Neural-network predictions for known or invented materials (not simulated directly).

crystal & space group & method & estimated band gap E_g [eV] \\
\hline
TiAl2La2SnO9 & #15 & ML-DFT-HSE06 & 2.86 \\